Predictions of a model fitted to DFT (not calculations)

Calculations on Zr–Hf–Mg–O–N glass (33.5 at.% Zr, 2.6 at.% Hf, 1.1 at.% Mg, 41.4 at.% O and 21.3 at.% N) with ML-r2SCAN with HSE06's shift (remark: a learned potential made the glass; this method failed a lab check) yield an estimated Tauc gap of 3.29 eV.
With ML-r²SCAN, we obtain for the (112̄0) surface of S₃Tl₂ in P6₁ an ionisation energy of 5.05 eV.
With ML-r²SCAN, we obtain for Mg₄O₃S in Pmn2₁ a ΔH_f of -2.55 eV atom⁻¹.
Calculations on the (112) surface of CSi₃ in P4̄m2 with ML-r2SCAN+rVV10 yield a work function Φ of 4.81 eV.